ML estimates for real and hypothetical materials:

Q: What does ML-r2SCAN with HSE06 band edges give for the Eu/H-terminated diamond(111) interface (remark: this method failed a lab check)?
A: The E<sub>c</sub> − E<sub>F</sub> at the interface is 3.47 eV.

Task: estimate the ML-r2SCAN with HSE06 band edges result for the Ti<sub>5</sub>Ge<sub>3</sub>/4H-SiC(000-1) interface (remark: this method failed a lab check).
Answer: E<sub>c</sub> − E<sub>F</sub> at the interface 1.28 eV

Task: estimate the ML-r2SCAN with HSE06 band edges result for VPt3 on ZnO(000-1) (remark: this method failed a lab check).
Answer: E<sub>c</sub> − E<sub>F</sub> at the interface 0.34 eV

Task: estimate the ML-r2SCAN with HSE06 band edges result for the ScNi/SiGe(110) interface (remark: this method failed a lab check).
Answer: E<sub>c</sub> − E<sub>F</sub> at the interface 0.49 eV